Machine-learning estimates, not calculations

formula; space group; system; functional; remark; result
3C-carborundum; F-43m, #216; defect pair of a boron-for-silicon substitution and a strontium-for-carbon substitution; ML-HSE06; shallow levels aren't counted; (+1/0) defect level above the top of the valence band 1.36 eV
β-gallia; -; defect pair of a carbon-for-gallium substitution and a tantalum-for-gallium substitution; ML-predicted HSE06; shallow levels aren't counted; (+3/+2) defect level above the top of the valence band 3.2 eV
bixbyite In2O3; Ia-3; F on O's site next to interstitial Mn; ML-predicted HSE06; shallow levels aren't counted; (+3/+2) defect level above the top of the valence band 1.59 eV
cubic gallium(III) arsenide; -; defect pair of an aluminum-for-gallium substitution and interstitial hydrogen; surrogate HSE06; shallow levels aren't counted; (+1/−1) defect level above the top of the valence band 0.83 eV
zinc-blende boron nitride; -; defect pair of a molybdenum-for-boron substitution and an oxygen-for-nitrogen substitution; ML-estimated HSE06; shallow levels aren't counted; (−1/−2) defect level above the top of the valence band 5.22 eV
monoclinic HfO2; P21/c; interstitial H next to interstitial Ni; estimated HSE06; shallow levels aren't counted; (+2/+1) defect level above the top of the valence band 2.87 eV